Rough figures, taken from calculations and perturbed at random

{"compound": "wurtzite GaN", "space_group": "P63mc", "system": "Si on Ga's site next to Sn on Ga's site", "method": "approximate DFT-HSE06", "remark": "at or just beyond a band edge in HSE06", "(0/2+) defect level above the top of the valence band [eV]": 3.99}
{"compound": "monoclinic HfO2", "space_group": "P21/c, no. 14", "system": "S–N complex (S_O–N_O)", "method": "approximate DFT-HSE06", "remark": "N_O–S_O(+7) has rearranged away from the named sites; N_O–S_O(+7) may not be converged; the host may rearrange around N_O(+6); N_O(+6) may not be converged; S_O(+8) may not be converged; a level of N_O–S_O may be missing", "binding energy of the complex (positive if bound) for Fermi level at the host's own trapped hole's level [eV]": -3.57}
{"compound": "ordered Hf0.5Zr0.5O2", "space_group": "Pc, no. 7", "system": "vacancy–W complex (Vac_Hf–W_Hf), ordered mixed crystal", "method": "approximate DFT-HSE06", "remark": "W_Hf–v_Hf can rearrange into a lower defect; v_Hf can rearrange into a lower defect; a level of W_Hf–v_Hf may be missing", "binding energy of the complex (positive if bound) for (W_Hf–Vac_Hf) (q = -2) from W_Hf (q = +2) + Vac_Hf (q = -4) [eV]": 1.58}
{"compound": "theta-Al2O3", "space_group": "C2/m, no. 12", "system": "N–Mg complex (N_O–Mg_Al)", "method": "approximate DFT-HSE06", "(0/+) defect level below the bottom of the conduction band [eV]": 5.46}
{"compound": "4H-SiC", "system": "Ti–N complex (Ti_Si–N_C)", "method": "approximate DFT-HSE06", "binding energy of the complex (positive if bound) for neutral defects [eV]": 1.71}
{"compound": "diamond cubic Si", "space_group": "Fd-3m, no. 227", "system": "F–C complex (F_i–C_Si)", "method": "approximate DFT-HSE06", "(-/+) defect level above the top of the valence band [eV]": 1.01}
{"compound": "monoclinic ZrO2", "space_group": "P21/c", "system": "Cl on O's site next to Nb on Zr's site", "method": "approximate DFT-HSE06", "(-/0) defect level below the bottom of the conduction band [eV]": -0.17}
{"compound": "wurtzite AlN", "system": "vacant Al site", "method": "approximate DFT-HSE06", "remark": "v_Al can rearrange into a lower defect", "(2-/-) defect level above the top of the valence band [eV]": 2.44}
{"compound": "bixbyite In2O3", "space_group": "Ia-3", "system": "Sn on In's site next to a vacancy of In", "method": "approximate DFT-HSE06", "binding energy of the complex (positive if bound) for neutral defects [eV]": 1.26}